# ML estimates

[ML-r²SCAN with HSE06's shift] amorphous Sb57Si24Ga19 oxide (remark: a learned potential made the glass; this method failed a lab check): real part of the refractive index at 633 nm = 1.883
[ML-r²SCAN with HSE06's shift] Al0.58Zr0.23Hf0.19O1.71 glass (remark: a learned potential made the glass; this method failed a lab check): real part of the refractive index at 633 nm = 1.906
[ML-r²SCAN with HSE06's shift] Nb0.91Sc0.09O2.41 glass (remark: a learned potential made the glass; this method failed a lab check): real part of the refractive index at 633 nm = 2.135
[ML-r²SCAN with HSE06's shift] amorphous Zr51Al49 oxynitride with 10% N (remark: a learned potential made the glass; this method failed a lab check): real part of the refractive index at 633 nm = 2.050
[ML-r²SCAN with HSE06's shift] amorphous Si52Ga48 oxide (remark: a learned potential made the glass; this method failed a lab check): real part of the refractive index at 633 nm = 1.616
[ML-r²SCAN with HSE06's shift] Te0.42Ta0.29Si0.25Al0.04O2.125 glass (remark: a learned potential made the glass; this method failed a lab check): real part of the refractive index at 633 nm = 1.951
[ML-r²SCAN with HSE06's shift] amorphous Ge75Na25 oxide (remark: a learned potential made the glass; this method failed a lab check): real part of the refractive index at 633 nm = 1.676
[ML-r²SCAN with HSE06's shift] Nb0.53Y0.29B0.18O2.03 glass (remark: a learned potential made the glass; this method failed a lab check): real part of the refractive index at 633 nm = 2.045
[ML-r²SCAN with HSE06's shift] SiBSrOxNy glass (Si:B:Sr = 53:25:22, O:N = 82:18) (remark: a learned potential made the glass; this method failed a lab check): real part of the refractive index at 633 nm = 1.624
[ML-r²SCAN with HSE06's shift] amorphous Fe85Mg15 oxynitride with 40% N (remark: a learned potential made the glass; this method failed a lab check): real part of the refractive index at 633 nm = 2.210
[ML-r²SCAN with HSE06's shift] amorphous Ta73Nb17Bi10 oxide (remark: a learned potential made the glass; this method failed a lab check): real part of the refractive index at 633 nm = 2.144
[ML-r²SCAN with HSE06's shift] Sn0.4Mg0.36Al0.24O1.52 glass (remark: a learned potential made the glass; this method failed a lab check): real part of the refractive index at 633 nm = 1.864